Predictions of a model fitted to DFT for real and hypothetical materials (not simulated directly)

Ca<sub>2</sub>MgB<sub>2</sub>O<sub>6</sub> in R-3m, #166 / ML-r2SCAN / r2SCAN band gap without spin-orbit coupling 5.09 eV
Ti<sub>2</sub>O<sub>9</sub>Nb<sub>2</sub> in C2/m, #12 / ML-r2SCAN / r2SCAN band gap without spin-orbit coupling 2.63 eV
ZnN<sub>2</sub>B<sub>28</sub> in P1, #1 / ML-r2SCAN / r2SCAN band gap without spin-orbit coupling 1.18 eV
lithium cerium oxide Li<sub>8</sub>CeO<sub>6</sub> in R-3, #148 / ML-r2SCAN / r2SCAN band gap without spin-orbit coupling 2.91 eV
CuAl3PN5 in C2221 / ML-r2SCAN / r2SCAN band gap without spin-orbit coupling 2.28 eV
Ag<sub>2</sub>VTi<sub>4</sub>YNd<sub>2</sub>O<sub>16</sub> in P-1, #2 / ML-r2SCAN (remark: 4f levels left out) / r2SCAN band gap without spin-orbit coupling 1.74 eV
P(NH3)2I3 in C2/m / ML-r2SCAN / r2SCAN band gap without spin-orbit coupling 2.35 eV
OF<sub>9</sub>P in P6<sub>3</sub>, #173 / ML-r2SCAN / r2SCAN band gap without spin-orbit coupling 3.30 eV
Hg14H14CdCl2N2O4 in P-1 / ML-r2SCAN / r2SCAN band gap without spin-orbit coupling 1.13 eV
rubidium silver gallium oxide RbAgGa<sub>2</sub>O<sub>4</sub> in C2, #5 / ML-r2SCAN / r2SCAN band gap without spin-orbit coupling 2.01 eV
sodium copper bromide NaCuBr<sub>3</sub> in P-1, #2 / ML-r2SCAN / r2SCAN band gap without spin-orbit coupling 0.82 eV
BaMgSbH in P3m1 / ML-r2SCAN / r2SCAN band gap without spin-orbit coupling 1.91 eV
sodium rhenium hydride Na<sub>2</sub>ReH<sub>9</sub> in C2/m, #12 / ML-r2SCAN / r2SCAN band gap without spin-orbit coupling 5.33 eV
Na2Er(CO3)(PO4) in P21/m / ML-r2SCAN (remark: 4f levels left out) / r2SCAN band gap without spin-orbit coupling 5.49 eV
Ag<sub>3</sub>Ga<sub>4</sub>SbTe<sub>4</sub>S<sub>4</sub> in C2/c, #15 / ML-r2SCAN / r2SCAN band gap without spin-orbit coupling 1.04 eV
potassium niobium telluride K<sub>3</sub>NbTe<sub>4</sub> in I-43m, #217 / ML-r2SCAN / r2SCAN band gap without spin-orbit coupling 1.16 eV